Estimated by a model fitted to DFT

ML-estimated r²SCAN+rVV10 predicts that the hexagonal MoC(11-20)/monoclinic Pt3Si(11-1) interface has an interfacial work of separation of 4.32 J m⁻². ML-estimated r²SCAN+rVV10 gives P63/mmc Ta2GaC(0001) on R-3m RbYS2(10-11) (remark: this method failed a lab check: work of separation) an interfacial work of separation of 1.29 J m⁻². ML-estimated r²SCAN+rVV10 predicts that the cubic Pt(100)/orthorhombic Ru5Si3(010) interface has an interfacial work of separation of 4.47 J m⁻². ML-estimated r²SCAN+rVV10 predicts that La(111) in contact with baddeleyite-structured ZrO2(−111) (remark: this method failed a lab check: a work of adhesion's change between two substrates) has an interfacial work of separation of 1.54 J m⁻². ML-estimated r²SCAN+rVV10 gives the tetragonal Ba4Sb2O(001)/orthorhombic ZnSiN2(010) interface an interfacial work of separation of 1.3 J m⁻². ML-estimated r²SCAN+rVV10 gives the cubic NdZn(110)/cubic AlAs(110) interface (remark: this method failed a lab check: work of separation) an interfacial work of separation of 1.63 J m⁻². ML-estimated r²SCAN+rVV10 predicts that the tetragonal Mn3Ga(001)/orthorhombic ZrSi2(001) interface has an interfacial work of separation of 3.21 J m⁻². ML-estimated r²SCAN+rVV10 predicts that La(001) in contact with 4H-structured SiC(10−10) (remark: this method failed its lab check) has an interfacial work of separation of 3.25 J m⁻². ML-estimated r²SCAN+rVV10 gives the orthorhombic PtSi(100)/monoclinic Ca3WO6(001) interface (remark: this method failed a lab check: work of separation) an interfacial work of separation of 2.1 J m⁻². ML-estimated r²SCAN+rVV10 predicts that the cubic Li(111)/orthorhombic Y4C5(010) interface has an interfacial work of separation of 2.16 J m⁻². ML-estimated r²SCAN+rVV10 gives the cubic Cu(111)/cubic Nb3Sn(110) interface an interfacial work of separation of 3.62 J m⁻². ML-estimated r²SCAN+rVV10 predicts that the monoclinic ZrTe3(001)/tetragonal AuI(001) interface (remark: this method failed a lab check: work of separation) has an interfacial work of separation of 0.22 J m⁻². ML-estimated r²SCAN+rVV10 predicts that the tetragonal Sn(110)/hexagonal Ru(10-10) interface has an interfacial work of separation of 3.46 J m⁻². ML-estimated r²SCAN+rVV10 predicts that the rhombohedral LaCuO3(01-12)/hexagonal Zr(0001) interface has an interfacial work of separation of 8.82 J m⁻². ML-estimated r²SCAN+rVV10 predicts that the cubic Ag(111)/cubic Mo3Ge(110) interface has an interfacial work of separation of 2.89 J m⁻². ML-estimated r²SCAN+rVV10 predicts that the cubic LaCd(110)/tetragonal NbIr(101) interface has an interfacial work of separation of 2.82 J m⁻². ML-estimated r²SCAN+rVV10 gives the cubic HoHg(110)/orthorhombic CaTiO3(010) interface (remark: this method failed a lab check: work of separation) an interfacial work of separation of 2.24 J m⁻². ML-estimated r²SCAN+rVV10 predicts that P6/mmm YSi2(11-20) on Fm-3m Rb2TeCl6(111) (remark: this method failed a lab check: work of separation) has an interfacial work of separation of 0.59 J m⁻². ML-estimated r²SCAN+rVV10 gives the hexagonal Ti2AlN(0001)/cubic Th(100) interface an interfacial work of separation of 3.07 J m⁻². ML-estimated r²SCAN+rVV10 predicts that the tetragonal V8N(100)/orthorhombic Ag2SeO4(011) interface (remark: this method failed a lab check: work of separation) has an interfacial work of separation of 4.63 J m⁻². ML-estimated r²SCAN+rVV10 predicts that Ta(110) in contact with PdCoO2(01−12) (remark: this method has passed no lab check, and failed one on pairs that react) has an interfacial work of separation of 3.93 J m⁻². ML-estimated r²SCAN+rVV10 predicts that the orthorhombic IrGe(011)/cubic TiRu(110) interface has an interfacial work of separation of 4.02 J m⁻². ML-estimated r²SCAN+rVV10 predicts that the hexagonal NbSe2(0001)/W(110) (Im-3m) interface has an interfacial work of separation of 2.05 J m⁻². ML-estimated r²SCAN+rVV10 predicts that the cubic SrMg(100)/hexagonal YGa2(10-11) interface has an interfacial work of separation of 1.7 J m⁻². ML-estimated r²SCAN+rVV10 predicts that the cubic LiZnP(110)/tetragonal Pb2ZrTiO6(110) [perovskite (100)] interface has an interfacial work of separation of 1.01 J m⁻². ML-estimated r²SCAN+rVV10 gives the cubic Nb3Te(111)/cubic Al(111) interface an interfacial work of separation of 3.27 J m⁻². ML-estimated r²SCAN+rVV10 predicts that the cubic Ir(110)/rhombohedral RbLaSe2(10-14) interface (remark: this method failed a lab check: work of separation) has an interfacial work of separation of 1.65 J m⁻². ML-estimated r²SCAN+rVV10 predicts that the cubic ZrW2(100)/TaN(10-10) (P-6m2) interface has an interfacial work of separation of 3.31 J m⁻². ML-estimated r²SCAN+rVV10 predicts that the cubic Na(110)/orthorhombic SrGd2O4(001) interface (remark: this method failed a lab check: work of separation) has an interfacial work of separation of 0.85 J m⁻². ML-estimated r²SCAN+rVV10 predicts that the tetragonal CuAl2(211)/hexagonal MnBi(10-10) interface has an interfacial work of separation of 1.27 J m⁻². ML-estimated r²SCAN+rVV10 gives the cubic Al(100)/tetragonal V8N(100) interface an interfacial work of separation of 4.03 J m⁻². ML-estimated r²SCAN+rVV10 predicts that the hexagonal Os(0001)/trigonal Ta2N(0001) interface has an interfacial work of separation of 6.38 J m⁻².